All values below are estimates from a machine-learned model of what the named method would give, not calculations or measurements. Some random noise has been added.

Our ML-r2SCAN estimate of the relaxed adhesion energy (work per area to split the interface, minimized over which surface keeps the impurity) for W(110) on molybdenum disilicide-type MoSi2(101) with 8.6 atoms of Cl per square nanometre where the two meet (remark: not checked against measurements) is about 0.2 J/m2.
Within ML-r2SCAN+rVV10, the relaxed adhesion energy (work per area to split the interface, minimized over which surface keeps the impurity) for VSi-ended V3Si(001) (A15 structure) covered first with Si at 12.2 atoms per nm² and then with Cr(110) (remark: this method has passed no lab check, and failed one on pairs that react) comes to 3.1 J/m².
Entry for Ta(110) on TiO2-ended cubic perovskite-type SrTiO3(001) with 9.9e14 Cr atoms per square centimetre where the two meet (remark: not checked against measurements): ML-r2SCAN work of separation (relaxed, with the impurity staying on whichever surface gives the lower energy) = about 2.1 J/m2.
Within the ML-r2SCAN approximation, the relaxed work of separation (cost per unit area of detaching the film, with the impurity on the more favourable face) for γ-LiAlO2-type LiAlO2(100) coated with Ag(111), with 6.2e14 atoms/cm² of H at the boundary (remark: not checked against measurements) takes the value about 0.0 J/m2.
In the case of the interface between Bi(0001) and fluorite-type NiSi2(110) containing H impurities at 9.0e14 cm⁻² (remark: not checked against measurements), the relaxed separation work (lower of the values for leaving the impurity on the film or on the substrate) from ML-r2SCAN is 0.3 J/m2.
This section concerns a film of Cu(111) on MnP-type NiGe(011) with 7.0e14 atoms/cm² of Cl at the interface (remark: not checked against measurements), whose relaxed separation energy per unit area in ML-r2SCAN is 0.12 J/m².
